ML-r2SCAN predicts that AgCaF6Y (P-31c) has a conduction-band effective mass parallel to the ab plane of 0.64 m_0.

ML-r2SCAN gives Fe5GeZr (Pmma) a reflectance at 633 nm of 57.3 %.